Estimated by a model fitted to DFT

diamond cubic Si, substitutional selenium impurity complexed with an interstitial vanadium atom | ML-predicted HSE | pairing energy (positive = bound) for neutral defects 1.23 eV
C (Fd-3m, No. 227), substitutional silicon impurity complexed with an interstitial nickel atom (Si(C)–Ni(i)) | surrogate HSE | pairing energy (positive = bound) for neutral defects 0.25 eV
wurtzite BeO (P63mc), interstitial F next to interstitial Li | estimated HSE | pairing energy (positive = bound) for (F(i)–Li(i))[+2] formed from F(i)[+1] + Li(i)[+1] -0.54 eV
3C-CSi (F-43m, No. 216), germanium on the carbon site complexed with an interstitial hydrogen atom (Ge(C)–H(i)) | ML-HSE | pairing energy (positive = bound) for neutral defects 0.33 eV
monoclinic HfO2, magnesium on the hafnium site complexed with sodium on the hafnium site (MgHf–NaHf) | ML-HSE | pairing energy (positive = bound) for neutral defects 1.16 eV
β-N4Si3, lutetium on the silicon site complexed with tin on the silicon site (LuSi–SnSi) | ML-estimated HSE | pairing energy (positive = bound) for (Lu(Si)–Sn(Si))[-1] formed from Lu(Si)[-1] + Sn(Si)[0] -0.14 eV
MgO (Fm-3m), Zn on Mg's site next to a vacancy of O | ML-HSE | pairing energy (positive = bound) for (Zn(Mg)–V(O))[+2] formed from Zn(Mg)[0] + V(O)[+2] 0.52 eV
hexagonal GaN, lithium on the gallium site complexed with zirconium on the gallium site (LiGa–ZrGa) | ML-predicted HSE | pairing energy (positive = bound) for neutral defects 3.34 eV
rhombohedral AlLaO3, calcium on the lanthanum site complexed with an interstitial cobalt atom (Ca(La)–Co(i)) | ML-predicted HSE | pairing energy (positive = bound) for (Ca(La)–Co(i))[-1] formed from Ca(La)[-1] + Co(i)[0] 0.32 eV
zinc-blende GaP, fluorine on the phosphorus site complexed with an interstitial nitrogen atom (F(P)–N(i)) | estimated HSE | pairing energy (positive = bound) for (F(P)–N(i))[-1] formed from F(P)[0] + N(i)[-1] 1.59 eV
cubic Sc2O3 (Ia-3), Mo on Sc's site next to Zr on Sc's site | ML-HSE | pairing energy (positive = bound) for (Mo(Sc)–Zr(Sc))[0] formed from Mo(Sc)[-1] + Zr(Sc)[+1] 0.53 eV
CaF2 (Fm-3m, No. 225), beryllium on the calcium site complexed with silicon on the calcium site (BeCa–SiCa) | ML-predicted HSE | pairing energy (positive = bound) for (Be(Ca)–Si(Ca))[-3] formed from Be(Ca)[-1] + Si(Ca)[-2] 1.05 eV
B4 OZn, chlorine on the oxygen site complexed with niobium on the zinc site (ClO–NbZn) | ML-estimated HSE | pairing energy (positive = bound) for Fermi energy at the conduction band edge -0.66 eV
GaInO4Zn (P2/m, No. 10), silicon on the indium site complexed with titanium on the indium site (SiIn–TiIn), ordered alloy | ML-predicted HSE | pairing energy (positive = bound) for Fermi energy at the conduction band edge -0.11 eV
ceria (CeO2), lithium on the cerium site complexed with an oxygen monovacancy (LiCe–VO) | ML-predicted HSE | pairing energy (positive = bound) for neutral defects 4.74 eV
w-AlN, beryllium on the aluminum site complexed with scandium on the aluminum site (BeAl–ScAl) | ML-estimated HSE | pairing energy (positive = bound) for (Be(Al)–Sc(Al))[0] formed from Be(Al)[0] + Sc(Al)[0] 0.12 eV
cubic AsGa, carbon on the arsenic site complexed with a gallium-on-arsenic antisite defect (CAs–GaAs) | estimated HSE | pairing energy (positive = bound) for neutral defects 0.67 eV
ZrSiO4 (I41/amd), F on O's site next to W on Si's site | surrogate HSE | pairing energy (positive = bound) for (F(O)–W(Si))[+1] formed from F(O)[+1] + W(Si)[0] 0.47 eV
alpha-quartz SiO2 (P3221), Be on Si's site next to a vacancy of O | ML-HSE | pairing energy (positive = bound) for Fermi energy at the valence band edge 2.17 eV
zinc-blende Si0.5Ge0.5, germanium monovacancy complexed with an interstitial nickel atom (V(Ge)–Ni(i)), ordered alloy | ML-estimated HSE | pairing energy (positive = bound) for (V(Ge)–Ni(i))[0] formed from V(Ge)[0] + Ni(i)[0] 1.54 eV
BN (F-43m), copper dopant on a boron site next to interstitial cobalt | ML-predicted HSE | pairing energy (positive = bound) for neutral defects 6.28 eV
Cu2O (Pn-3m), Br on O's site next to interstitial H | estimated HSE | pairing energy (positive = bound) for (Br(O)–H(i))[+1] formed from Br(O)[+1] + H(i)[0] 0.07 eV
A-La2O3, arsenic on the lanthanum site complexed with fluorine on the oxygen site (AsLa–FO) | surrogate HSE | pairing energy (positive = bound) for (As(La)–F(O))[-5] formed from As(La)[-4] + F(O)[-1] 1.02 eV
cubic AsB (F-43m, No. 216), calcium on the boron site complexed with an interstitial hydrogen atom (Ca(B)–H(i)) | ML-HSE | pairing energy (positive = bound) for (Ca(B)–H(i))[0] formed from Ca(B)[-1] + H(i)[+1] 1.57 eV
cubic CdTe, fluorine on the tellurium site complexed with sulfur on the tellurium site (FTe–STe) | estimated HSE | pairing energy (positive = bound) for (F(Te)–S(Te))[+1] formed from F(Te)[+1] + S(Te)[0] 0.21 eV
zinc-blende ZnS (F-43m), F on S's site next to Ge on Zn's site | estimated HSE | pairing energy (positive = bound) for (F(S)–Ge(Zn))[+3] formed from F(S)[+1] + Ge(Zn)[+2] -0.83 eV
monoclinic ZrO2 (P21/c), Ba on Zr's site next to Mg on Zr's site | ML-estimated HSE | pairing energy (positive = bound) for neutral defects 1.62 eV
sapphire (Al2O3), chlorine on the oxygen site complexed with silicon on the oxygen site (ClO–SiO) | ML-estimated HSE | pairing energy (positive = bound) for (Cl(O)–Si(O))[0] formed from Cl(O)[+1] + Si(O)[-1] 1.02 eV
beta-Ga2O3, calcium on the gallium site complexed with copper on the gallium site (CaGa–CuGa) | ML-predicted HSE | pairing energy (positive = bound) for (Ca(Ga)–Cu(Ga))[-2] formed from Ca(Ga)[-1] + Cu(Ga)[-1] -0.18 eV
diamond-cubic Ge, substitutional potassium impurity complexed with the vacancy (KGe–VGe) | ML-estimated HSE | pairing energy (positive = bound) for neutral defects 3.77 eV
alpha-quartz GeO2 (P3121, No. 152), carbon on the oxygen site complexed with lithium on the germanium site (CO–LiGe) | estimated HSE | pairing energy (positive = bound) for (C(O)–Li(Ge))[+1] formed from C(O)[+2] + Li(Ge)[-1] 6.36 eV
2H-MoS2, fluorine on the sulfur site complexed with zinc on the molybdenum site (FS–ZnMo) | estimated HSE | pairing energy (positive = bound) for neutral defects 1.76 eV